Calculated results with some random noise added

approximate HSE06 run on ferroelectric orthorhombic HfO2, Zr_Hf–H_i complex finished: E_bind for Fermi level at the host's own trapped hole's level (energy cost of separating the pair) = 0.17 eV
approximate HSE06 run on α-Al2O3, C_O–Cl_O complex (remark: C_O–Cl_O(+7) has rearranged away from the named sites; C_O–Cl_O(+7) may not be converged; the host may rearrange around C_O–Cl_O(+7); C_O(+6) may not be converged) finished: E_bind for C_O^{6+} + Cl_O^{+} → (C_O–Cl_O)^{7+} (energy cost of separating the pair) = -2.08 eV
approximate HSE06 run on wurtzite GaN (P63mc, no. 186), F_N–P_N complex finished: E_bind for neutral defects (energy cost of separating the pair) = 1.2 eV
approximate HSE06 run on β-Ga2O3 (C2/m, no. 12), Be_Ga–Li_Ga complex finished: E_bind for Be_Ga^{-} + Li_Ga^{0} → (Be_Ga–Li_Ga)^{-} (energy cost of separating the pair) = 0.2 eV
approximate HSE06 run on monoclinic ZrO2 (P21/c, no. 14), Ga_Zr–Sc_Zr complex finished: E_bind for Ga_Zr^{-} + Sc_Zr^{-} → (Ga_Zr–Sc_Zr)^{2-} (energy cost of separating the pair) = -0.23 eV